| crystal | symmetry | system | functional | remark | result |
|---|---|---|---|---|---|
| SnIr₅Al₆ | P2/m | - | ML-DFT (r2SCAN) | - | unscreened Drude plasma energy 4.91 eV |
| double perovskite Ba₂LuSbO₆ | - | Sm at the Sb position, in the growth that favours it most | ML-r²SCAN with HSE06 band edges | further charges may be stable | formation energy E_f of the defect with charge +2 for a Fermi level at the top of the valence band 2.68 eV |
| Sc4ZnSnO | Cmcm | - | ML-DFT (r2SCAN) | - | (ρλ)_max (worst transport axis) 78 ×10⁻¹⁶ Ω m² |
| ZrNb₃Pd₈ | P3m1 | - | ML-DFT (r2SCAN) | - | Poisson's ratio (μ) 0.344 |
| La₂Hf₂Co₂AgPd₄ | I4/mmm | - | ML-DFT (r2SCAN) | - | density 10.0 g/cm³ |
| Sr3Pd4Sb7 | Ibam | - | ML-DFT (r2SCAN) | - | elastic constant C66 25.5 GPa |
| HfCo₃Se₂ | P-3m1 | - | ML-DFT (r2SCAN) | - | elastic constant C12 54 GPa |
| KTlIn₂Br₄ | P2/m | - | ML-r²SCAN with spin–orbit coupling | - | valence-band spin splitting 0.00 meV |